Estimates, from a fitted model

compound | ML-estimated bulk modulus K [GPa]
Ni(PO2)2 is 64
CrH2P2CO9 is 38.5
HoRhS4 is 95
Ti0.1Fe0.9 is 153
Ca3Mg2VBO9 is 104
Mn(ClO3)2 is 15.0
C2F5O6ScY2 is 91
HfNbZrB is 145
LiYBr4 is 18.3
Mg2IrO4 is 161
PN2 is 141
Ir2O7 (Fd-3m) is 100
Y7Ag3 (P63mc) is 53
Sm2NiIrO6 is 181
VIO4 is 46.1
Cr2.9Mo0.1Si is 182
Co2MnSn0.62Sb0.38 is 165
H6C3Br3N2 is 10.4
Ti0.53Zr0.47 is 94
CaNd2Al2O7 is 171
AgC0.8736Ga0.0364 is 73
TcGe2O6 is 142
Zn3Pt5 is 214
Mn0.98Mg0.01Ca0.0096Pb0.0004CO3 is 111